ML estimates for possibly hypothetical materials (not simulated directly):

BeBaSiSe4 in Ama2, (100) facet, from the bulk band edges; ML-r2SCAN+rVV10; ionization potential (IP): 5.25 eV
CsRbGd2O4 in P-6m2, (30-31) surface, from the bulk band edges; ML-r2SCAN meta-GGA; ionization potential (IP): 3.40 eV
MnGeO$_4$ in P2$_1$/c, (010) face, from the bulk band edges; ML-r2SCAN+U; ionization potential (IP): 8.08 eV
BeZn2CdS4 in I-42m, (102) surface, from the bulk band edges; ML-HSE06 hybrid DFT; ionization potential (IP): 6.78 eV
Sr2GaMoO6 in Fdd2, (110) surface, from the bulk band edges; ML-HSE06 hybrid DFT; ionization potential (IP): 4.34 eV
AlCdAgS$_3$ in Cm, (010) face, from the bulk band edges; ML-r2SCAN meta-GGA; ionization potential (IP): 5.73 eV
Re$_2$Ag$_6$O$_8$TeS in P2$_1$, (10-1) face, from the bulk band edges; ML-HSE06 hybrid DFT; ionization potential (IP): 6.25 eV
AuCsF$_4$ in I4/mcm, (001) face, from the bulk band edges; ML-HSE06 hybrid DFT; ionization potential (IP): 8.35 eV
BiCs$_3$Se$_4$ in P2$_1$2$_1$2$_1$, (001) face, from the bulk band edges; ML-r2SCAN meta-GGA; ionization potential (IP): 4.20 eV
Co$_5$O$_8$ in C2, (111) face, from the bulk band edges; ML-HSE06 hybrid DFT; ionization potential (IP): 7.17 eV
Au$_3$Ga$_2$Tl$_5$Cl$_{20}$ in P4$_3$, (001) face, from the bulk band edges; ML-HSE06 hybrid DFT; ionization potential (IP): 7.73 eV
MgBa$_2$TeO$_6$ in I4/m, (001) face, from the bulk band edges; ML-HSE06 hybrid DFT; ionization potential (IP): 4.92 eV